Machine-learning estimates, not calculations

Task: estimate the ML-predicted hybrid DFT (HSE06) result for an Ag–As defect pair (Ag_Sn–As_Sn) in rutile stannic oxide (remark: shallow levels aren't counted).
Answer: (-/2-) CTL below the CBM 1.17 eV

Task: estimate the ML-predicted hybrid DFT (HSE06) result for a P–Zn defect pair (P_F–Zn_Ca) in fluorite calcium difluoride (remark: shallow levels aren't counted).
Answer: (0/-) CTL above the VBM 5.04 eV

Q: What does surrogate hybrid DFT (HSE06) give for a B–Ta defect pair (B_Ga–Ta_Ga) in zincblende gallium(III) arsenide (remark: shallow levels aren't counted)?
A: The (2+/+) CTL above the VBM is 0.57 eV.

Q: What does ML-predicted hybrid DFT (HSE06) give for a Si–Y defect pair (Si_Sc–Y_Sc) in cubic scandium(III) oxide in No. 206 (remark: shallow levels aren't counted)?
A: The (-/3-) CTL above the VBM is 5.67 eV.

Task: estimate the ML-estimated hybrid DFT (HSE06) result for a Sn–Na defect pair (Sn_Al–Na_i) in wurtzite aluminium nitride.
Answer: E_bind ((Sn_Al-Na_i)^{••} formed from Sn_Al^{•} + Na_i^{•}, energy released on pairing) -0.5 eV

Q: What does ML-hybrid DFT (HSE06) give for a Ge–Y defect pair (Ge_Si–Y_Si) in β-trisilicon tetranitride?
A: The E_bind ((Ge_Si-Y_Si)^{•} formed from Ge_Si^{×} + Y_Si^{•}, energy released on pairing) is 0.14 eV.

Q: What does ML-hybrid DFT (HSE06) give for interstitial Ga next to interstitial O in β-Ga2O3 in C2/m?
A: The E_bind ((Ga_i-O_i)^{•••} formed from Ga_i^{•••} + O_i^{×}, energy released on pairing) is 0.46 eV.

Q: What does ML-hybrid DFT (HSE06) give for an O–Li defect pair (O_C–Li_i) in cubic diamond (carbon)?
A: The E_bind ((O_C-Li_i)^{•} formed from O_C^{×} + Li_i^{•}, energy released on pairing) is 2.09 eV.